Estimated by a model fitted to DFT

[ML-predicted r2SCAN+rVV10] tetragonal Mo2B (001)/cubic AgBr (100) junction (remark: this method failed a lab check: work of separation): work of separation per unit area = 1.83 J m⁻²
[ML-predicted r2SCAN+rVV10] cubic Cu3Au (110)/tetragonal ZnF2 (110) junction (remark: this method failed a lab check: work of separation): work of separation per unit area = 0.76 J m⁻²
[ML-predicted r2SCAN+rVV10] orthorhombic TaB (111)/tetragonal TiAl (101) junction: work of separation per unit area = 4.14 J m⁻²
[ML-predicted r2SCAN+rVV10] monoclinic Pt6Si5 (001)/tetragonal CuAu (110) junction: work of separation per unit area = 2.86 J m⁻²
[ML-predicted r2SCAN+rVV10] orthorhombic AlGaN2 (010) [wurtzite (10-10)]/rhombohedral RbLuS2 (10-11) junction: work of separation per unit area = 0.51 J m⁻²
[ML-predicted r2SCAN+rVV10] P-3m1 Co2AlSi2(0001) on C2/c LaNbO4(110) (remark: this method failed a lab check: work of separation): work of separation per unit area = 0.93 J m⁻²
[ML-predicted r2SCAN+rVV10] hexagonal Tb (10-10)/orthorhombic PtSi (101) junction: work of separation per unit area = 3.61 J m⁻²
[ML-predicted r2SCAN+rVV10] cubic Li (110)/tetragonal SrZnF4 (112) junction (remark: this method failed a lab check: work of separation): work of separation per unit area = 1.77 J m⁻²
[ML-predicted r2SCAN+rVV10] hexagonal Lu (10-11)/cubic YH2 (111) junction: work of separation per unit area = 1.94 J m⁻²
[ML-predicted r2SCAN+rVV10] orthorhombic CaTi2O4 (001)/tetragonal CuBS2 (103) junction (remark: this method failed a lab check: work of separation): work of separation per unit area = 1.69 J m⁻²
[ML-predicted r2SCAN+rVV10] C2/m Nb2Se(001) on Im-3m Fe(110): work of separation per unit area = 2.43 J m⁻²
[ML-predicted r2SCAN+rVV10] cubic TiIr3 (100)/tetragonal TiGa3 (001) junction: work of separation per unit area = 5.91 J m⁻²
[ML-predicted r2SCAN+rVV10] cubic MgAg (110)/cubic LuRh2 (110) junction: work of separation per unit area = 2.79 J m⁻²
[ML-predicted r2SCAN+rVV10] cubic NbIr3 (111)/trigonal PbSb2O6 (11-20) junction (remark: this method failed a lab check: work of separation): work of separation per unit area = 2.59 J m⁻²
[ML-predicted r2SCAN+rVV10] tetragonal WB (001)/tetragonal TiSb2 (101) junction: work of separation per unit area = 2.45 J m⁻²
[ML-predicted r2SCAN+rVV10] hexagonal WN (0001)/cubic ZrRu (100) junction: work of separation per unit area = 5.88 J m⁻²